Machine-learning estimates, not calculations

Crystal, Case, Method, Remark, Result
zinc-blende GaAs, single Sn atom replacing Ga next to Sb on the Ga sublattice, surrogate HSE06, shallow levels aren't counted, "+3/+2 level, VBM-referenced 1.17 eV"
rutile germanium dioxide, "diffusion of interstitial vanadium, +2 charge state", ML-predicted DFT-r2SCAN, -, migration barrier 1.31 eV